| formula | theory | remark | result |
|---|---|---|---|
| KNbO3/BaxPb1−xTiO3 (x = 0.5), (001) orientation, at the in-plane lattice constant of Ba0.5Pb0.5SnO3 | an ML model of a dielectric-dependent hybrid with spin–orbit coupling | this method failed a lab check | conduction-band edge of Ba0.5Pb0.5TiO3 above that of KNbO3 0.27 eV |
| β-Al0.75Ga1.25O3/β-Al0.5In0.25Ga1.25O3 on β-In0.25Ga1.75O3(010) | an ML model of a dielectric-dependent hybrid with spin–orbit coupling | this method failed a lab check | conduction-band edge of β-Al0.5In0.25Ga1.25O3 above that of β-Al0.75Ga1.25O3 -0.48 eV |
| Ba0.5Pb0.5Hf0.75Ge0.25O3/KNbO3 on Ba0.5Pb0.5TiO3(001) | an ML model of a dielectric-dependent hybrid with spin–orbit coupling | this method failed a lab check | conduction-band edge of KNbO3 above that of Ba0.5Pb0.5Hf0.75Ge0.25O3 -1.87 eV |
| Ba0.5Sr0.5Ti0.5Ge0.5O3/BaTiO3, (001) orientation, at the in-plane lattice constant of BiInO3 | an ML model of a dielectric-dependent hybrid with spin–orbit coupling | this method failed a lab check | conduction-band edge of BaTiO3 above that of Ba0.5Sr0.5Ti0.5Ge0.5O3 -0.87 eV |
| Ba0.5Sr0.5Zr0.25Ti0.75O3/SrHfxTi1−xO3 (x = 0.5), (001) orientation, at the in-plane lattice constant of KTaO3 | an ML model of a dielectric-dependent hybrid with spin–orbit coupling | this method failed a lab check | conduction-band edge of SrHf0.5Ti0.5O3 above that of Ba0.5Sr0.5Zr0.25Ti0.75O3 0.90 eV |
| Ba0.5Sr0.5Sn0.5Ti0.5O3/SrSnxTi1−xO3 (x = 0.5), (001) orientation, at the in-plane lattice constant of SrTiO3 | an ML model of a dielectric-dependent hybrid with spin–orbit coupling | this method failed a lab check | conduction-band edge of SrSn0.5Ti0.5O3 above that of Ba0.5Sr0.5Sn0.5Ti0.5O3 0.08 eV |
| SrGeO3/Ba0.5Pb0.5Hf0.5Ti0.5O3, (001) orientation, at the in-plane lattice constant of SrHfO3 | an ML model of a dielectric-dependent hybrid with spin–orbit coupling | this method failed a lab check | conduction-band edge of Ba0.5Pb0.5Hf0.5Ti0.5O3 above that of SrGeO3 1.99 eV |
| β-Al0.75Ga1.25O3/β-Al0.75In0.5Ga0.75O3 on β-Al1.25In0.5Ga0.25O3(−201) | an ML model of a dielectric-dependent hybrid with spin–orbit coupling | this method failed a lab check | conduction-band edge of β-Al0.75In0.5Ga0.75O3 above that of β-Al0.75Ga1.25O3 -0.29 eV |
| β-AlxIn1−xGaO3 (x = 0.5)/β-Ga2O3, (−201) orientation, at the in-plane lattice constant of β-Al0.25Ga1.75O3 | an ML model of a dielectric-dependent hybrid with spin–orbit coupling | this method failed a lab check | conduction-band edge of β-Ga2O3 above that of β-Al0.5In0.5GaO3 -0.06 eV |
| LaYO3/SrHfO3, (001) orientation, at the in-plane lattice constant of BaTiO3 | an ML model of a dielectric-dependent hybrid with spin–orbit coupling | this method failed a lab check | conduction-band edge of SrHfO3 above that of LaYO3 -1.05 eV |
| YAlxIn1−xO3 (x = 0.25)/SrZrO3, (001) orientation, at the in-plane lattice constant of KNbO3 | an ML model of a dielectric-dependent hybrid with spin–orbit coupling | this method failed a lab check | conduction-band edge of SrZrO3 above that of YAl0.25In0.75O3 0.06 eV |
| β-(AlxGa1−x)2O3 (x = 0.625)/β-Al1.5In0.25Ga0.25O3, (010) orientation, at the in-plane lattice constant of β-AlGaO3 | an ML model of a dielectric-dependent hybrid with spin–orbit coupling | this method failed a lab check | conduction-band edge of β-Al1.5In0.25Ga0.25O3 above that of β-Al1.25Ga0.75O3 -0.42 eV |